ML-r²SCAN gives orthorhombic BaLaYMg2Ag2 (Pmmm) an interband part of Im ε(ω) at a photon energy of 2 eV of 12.3.
ML-r²SCAN shifted to the HSE06 gap gives K3CeF7 (P1) an ideal PCE at 0.5 μm absorber thickness (direct transitions only) of 0.0 %.
ML-r²SCAN shifted to the HSE06 gap predicts that monoclinic LiTa2O6 (C2/m) has a predicted blueshift of the absorption onset from the bandgap of 0.134 eV.
ML-r²SCAN predicts that monoclinic RbAc2(IO6)(O2) (P2/m) has a SOC-corrected formation energy of -2.00 eV atom⁻¹.
ML-r²SCAN+rVV10 with HSE06 band edges predicts that a Li interstitial (Li_i) in rhombohedral ZrS2 (R-3m) (remark: further charges may be stable) has a (+/0) CTL below the CBM of 0.01 eV.
ML-r²SCAN gives rhombohedral Zr4PoSb2Se5 (R3m) a ρλ product along the best axis of 37.4 ×10⁻¹⁶ Ω m².
ML-r²SCAN + spin-orbit coupling gives rhombohedral NaSr2IO6 (R3m) a conduction-electron spin splitting of 0.0 meV.
ML-r²SCAN predicts that NiAlIO6 (P-31c) has a bandgap calculated with spin–orbit coupling (SOC) of 2.18 eV.
ML-r²SCAN+rVV10 shifted to the HSE06 gap predicts that orthorhombic Ge3O2F2 (Pnma) has a long-wavelength refractive index of 1.99.
ML-r²SCAN+rVV10 with HSE06 band edges gives ThO2(111) on SrNb6O16(010) a CBM of ThO2 relative to SrNb6O16 of 2.60 eV.
ML-HSE06 + spin-orbit coupling predicts that the Ge/AlInN (Al content 81.25%) heterojunction, (001) orientation, at the in-plane lattice constant of In0.25Ga0.75As has a predicted energy gap of Ge of 0.56 eV.
ML-r²SCAN+rVV10 with HSE06 band edges gives TeO2(101) on monoclinic Ga2O3(100) a CBM of TeO2 relative to Ga2O3 of 0.57 eV.
ML-r²SCAN gives trigonal Rh10MgP3 (P-3m1) a reflectivity (650 nm) of 61.5 %.
ML-r²SCAN gives tetragonal Ir5Si3 (I-4m2) a shear-wave speed cs of 2.62 km/s.
ML-r²SCAN predicts that trigonal Sc4As3S (P3m1) has a Poisson coefficient of 0.229.
ML-r²SCAN+rVV10 predicts that triclinic K2Rb3Y3AgPS10 (P-1) has an elastic stiffness C12 of 19 GPa.
ML-r²SCAN gives orthorhombic Y2Pd9Al (Cmmm) a VLT (10 nm film) of 21.9 %.
ML-r²SCAN+rVV10 and r²SCAN gives triclinic SbPSe3S (P1) a largest squared electromechanical coupling factor for thickness-shear vibration of 8.4 %.
ML-r²SCAN with HSE06 band edges gives Os substituting for Sn (OsSn) in orthorhombic Ca2SnO4 (Pbam) (optimal growth conditions for forming the defect) (remark: further charges may be stable) a formation energy at the VBM for charge state +2 of -2.56 eV.
ML-r²SCAN+rVV10 gives Mg2V2O7(001) deposited on BaSnO3(100) a potential step due to the interface dipole of 0.73 eV.
ML-r²SCAN + spin-orbit coupling gives triclinic Re15Te15H20Br4O4 (P-1) an α (VB spin splitting) of 0.0000 eV Å.
ML-r²SCAN predicts that tetragonal Fe3NiMo4Pt6W6 (P4mm) has an Im(ε) at 633 nm of 33.4.
ML-r²SCAN+rVV10 predicts that triclinic KGa2AsPd2Se8 (P-1) has a valence band DOS mass of 3.35 mₑ.
ML-r²SCAN gives rhombohedral BiAlO3 (R3c) a phonon contribution to the Helmholtz free energy (T = 100 K) of 64.1 meV/atom.